# Machine-learning estimates for possibly hypothetical materials

amorphous Mg35Al34La20Si11 oxide | ML-r²SCAN (remark: a learned potential made the glass) | predicted E<sub>g</sub> (with band tails) 4.02 eV
amorphous Si84Ca16 oxide | ML-HSE (remark: a learned potential made the glass) | predicted E<sub>g</sub> (with band tails) 5.63 eV
amorphous Si<sub>0.96</sub>Sc<sub>0.04</sub>O<sub>1.98</sub> | ML-r²SCAN (remark: a learned potential made the glass) | predicted E<sub>g</sub> (with band tails) 5.15 eV
amorphous Si<sub>0.53</sub>Y<sub>0.35</sub>Ta<sub>0.12</sub>O<sub>1.885</sub> | ML-HSE (remark: a learned potential made the glass) | predicted E<sub>g</sub> (with band tails) 5.39 eV
amorphous SiScAlO<sub>x</sub>N<sub>y</sub> (Si:Sc:Al = 84:10:6, O:N = 60:40) | ML-HSE (remark: a learned potential made the glass) | predicted E<sub>g</sub> (with band tails) 4.21 eV
amorphous Ta<sub>0.45</sub>Y<sub>0.31</sub>Si<sub>0.24</sub>O<sub>2.07</sub> | ML-r²SCAN (remark: a learned potential made the glass) | predicted E<sub>g</sub> (with band tails) 3.96 eV
amorphous SiYO<sub>x</sub>N<sub>y</sub> (Si:Y = 72:28, O:N = 68:32) | ML-r²SCAN (remark: a learned potential made the glass) | predicted E<sub>g</sub> (with band tails) 3.63 eV
amorphous Si<sub>0.65</sub>La<sub>0.27</sub>Ti<sub>0.08</sub>O<sub>1.865</sub> | ML-r²SCAN (remark: a learned potential made the glass) | predicted E<sub>g</sub> (with band tails) 3.67 eV
amorphous Sb16Ge31Ga9S44 | ML-r2SCAN+D3 (remark: a learned potential made the glass) | predicted bandgap without tail states 1.44 eV
amorphous Ga91Ta9 oxynitride with 36% N | ML-HSE (remark: a learned potential made the glass) | predicted E<sub>g</sub> (with band tails) 3.22 eV
amorphous As14Si10S59Se17 | ML-HSE (remark: a learned potential made the glass) | predicted bandgap without tail states 2.83 eV
amorphous AlLaO<sub>x</sub>N<sub>y</sub> (Al:La = 93:7, O:N = 75:25) | ML-r²SCAN (remark: a learned potential made the glass) | predicted E<sub>g</sub> (with band tails) 3.08 eV
amorphous Sn₁₁Ga₅Se₈₄ (at.%) | ML-HSE (remark: a learned potential made the glass) | predicted bandgap without tail states 1.86 eV
amorphous Ta69Sb31 oxide | ML-r²SCAN (remark: a learned potential made the glass) | predicted E<sub>g</sub> (with band tails) 3.42 eV
amorphous Si<sub>0.57</sub>Mg<sub>0.4</sub>Y<sub>0.03</sub>O<sub>1.585</sub> | ML-HSE (remark: a learned potential made the glass) | predicted E<sub>g</sub> (with band tails) 5.50 eV
amorphous TaSiO<sub>x</sub>N<sub>y</sub> (Ta:Si = 52:48, O:N = 61:39) | ML-r²SCAN (remark: a learned potential made the glass) | predicted E<sub>g</sub> (with band tails) 2.35 eV
amorphous LaSiScO<sub>x</sub>N<sub>y</sub> (La:Si:Sc = 46:36:18, O:N = 80:20) | ML-r²SCAN (remark: a learned potential made the glass) | predicted E<sub>g</sub> (with band tails) 3.31 eV
amorphous Al<sub>0.61</sub>Sr<sub>0.35</sub>Si<sub>0.04</sub>O<sub>1.345</sub> | ML-r²SCAN (remark: a learned potential made the glass) | predicted E<sub>g</sub> (with band tails) 3.88 eV
amorphous Ta62Ge38 oxynitride with 28% N | ML-r²SCAN (remark: a learned potential made the glass) | predicted E<sub>g</sub> (with band tails) 2.61 eV
amorphous Si66Sr28Ti6 oxide | ML-r²SCAN (remark: a learned potential made the glass) | predicted E<sub>g</sub> (with band tails) 3.46 eV
amorphous Ge<sub>0.17</sub>Si<sub>0.07</sub>Sb<sub>0.23</sub>Se<sub>0.53</sub> | ML-r2SCAN+D3 (remark: a learned potential made the glass) | predicted bandgap without tail states 1.48 eV
amorphous Ge<sub>0.43</sub>Al<sub>0.35</sub>Mg<sub>0.22</sub>O<sub>1.605</sub> | ML-HSE (remark: a learned potential made the glass) | predicted E<sub>g</sub> (with band tails) 4.70 eV
amorphous AlScO<sub>x</sub>N<sub>y</sub> (Al:Sc = 89:11, O:N = 89:11) | ML-HSE (remark: a learned potential made the glass) | predicted E<sub>g</sub> (with band tails) 4.51 eV
amorphous SiTaO<sub>x</sub>N<sub>y</sub> (Si:Ta = 81:19, O:N = 95:5) | ML-r²SCAN (remark: a learned potential made the glass) | predicted E<sub>g</sub> (with band tails) 3.28 eV
amorphous Si<sub>0.46</sub>Sr<sub>0.21</sub>Y<sub>0.21</sub>Sc<sub>0.12</sub>O<sub>1.625</sub> | ML-r²SCAN (remark: a learned potential made the glass) | predicted E<sub>g</sub> (with band tails) 4.49 eV
amorphous SiMgScO<sub>x</sub>N<sub>y</sub> (Si:Mg:Sc = 53:37:10, O:N = 86:14) | ML-r²SCAN (remark: a learned potential made the glass) | predicted E<sub>g</sub> (with band tails) 3.57 eV
Ga<sub>0.64</sub>Ge<sub>0.36</sub> glass | ML-HSE (remark: a learned potential made the glass) | predicted bandgap without tail states 1.79 eV
amorphous Sb72Sr28 oxide | ML-HSE (remark: a learned potential made the glass) | predicted E<sub>g</sub> (with band tails) 3.75 eV
amorphous Ge<sub>0.3</sub>Si<sub>0.09</sub>Se<sub>0.61</sub> | ML-r2SCAN+D3 (remark: a learned potential made the glass) | predicted bandgap without tail states 1.75 eV
amorphous Ge<sub>0.19</sub>Si<sub>0.12</sub>As<sub>0.26</sub>Te<sub>0.37</sub>Se<sub>0.06</sub> | ML-r2SCAN+D3 (remark: a learned potential made the glass) | predicted bandgap without tail states 1.16 eV
amorphous As93Mg7 oxide | ML-HSE (remark: a learned potential made the glass) | predicted E<sub>g</sub> (with band tails) 4.31 eV